Neural-network predictions for known or invented materials.

With ML-r²SCAN+rVV10, we obtain for a (1 1 0)-oriented surface of stannic fluoride (I-43m) an ionization energy of 10.3 eV.

With ML-r²SCAN, we obtain for the (10-1) surface of Na3ScIn2S6 (C2/m) an ionization energy of 5.7 eV.

With ML-r²SCAN, we obtain for a (0 1 0)-oriented surface of Be₂B₂O₅ (P-1) an ionization energy of 7.3 eV.

Calculations on a (01-14)-oriented surface of GeSi₂ (P-3m1) with ML-r²SCAN+rVV10 yield an ionization energy of 5.0 eV.